Throughout this document, values are a machine-learned model's estimates of what the named functional would produce, not calculations or measurements. Some random noise has been added.

Evaluating the segregation energy per atom (most stable interface position minus a position inside the semiconductor) for an extra Cl atom between lattice sites placed at the TaGe$_{2}$-on-Si(110) interface (remark: an idealized interface) with surrogate DFT (r2SCAN) gives about -3.4 eV.
The surrogate hybrid DFT (HSE06) number for the binding energy Eb for neutral pair from neutral constituents (> 0 is attractive) of the Ga_Si–Coᵢ center in zinc blende Si₀.₅Ge₀.₅ (modeled as an ordered alloy) is 1.3 eV.
Q: What is the surrogate hybrid DFT (HSE06) binding energy (positive if they attract) (between neutral defects) for a Cd-for-Sn substitution neighboring a Ni-for-Sn substitution in rutile SnO₂? A: 0.8 eV.
If you need the binding energy (positive = bound) for neutral defects for a defect pair of an interstitial sodium atom and arsenic at a substitutional site in silicon, surrogate hybrid DFT (HSE06) gives 0.54 eV.
For the interfacial dopant segregation energy of one Au atom in an interstitial position at the interface of Ge(111) with an overlayer of Au (remark: an idealized interface), surrogate DFT (r2SCAN) yields -1.20 eV.
In surrogate DFT (r2SCAN), the minimum segregation energy (interface minus semiconductor interior, at the most favourable site) associated with the Ta interstitial at an interface site in the Ti (hcp)/SiGe(001) stack (remark: an idealized interface) is -3.4 eV.
Applied to the Pb/Si(001) heterointerface hosting Mn at an interstitial site (remark: an idealized interface), surrogate DFT (r2SCAN) gives the dopant segregation energy (positive if the dopant prefers the semiconductor interior to every interface site) as -0.44 eV.
The surrogate hybrid DFT (HSE06) functional places the sequential binding energy (energy with which the preformed neutral cluster holds one further neutral interstitial) for interstitial Ru held at the In3V complex in diamond-cubic Ge (Fd-3m) at about 2.5 eV.
Next is the (S_{i}–Na_{Mo}) defect complex in 2H-molybdenum disulfide (P6_3/mmc, #194), where surrogate hybrid DFT (HSE06) puts the binding energy (positive if they attract) (between neutral defects) at about 1.48 eV.
What does surrogate DFT (r2SCAN) give for the work of adhesion (energy per area to part the interface into relaxed surfaces, leaving the impurity where the energy is lower) of a layer of Sn(100) on a substrate of W-terminated WC(0001) (tungsten carbide type) with Cr at 2.3 atoms per nm² sandwiched between them (remark: not checked against measurements)? about 2.71 J/m2.
Surrogate DFT (r2SCAN) | a single N atom replacing Si at the interface of Li on SiGe(001) (remark: an idealized interface) | bulk-to-interface segregation energy | -2.6 eV
The surrogate DFT (r2SCAN) value of the minimum segregation energy (interface minus semiconductor interior, at the most favourable site) for a single Ga atom replacing Si at the junction of ErSi and SiGe(001) (remark: an idealized interface) is -0.53 eV.
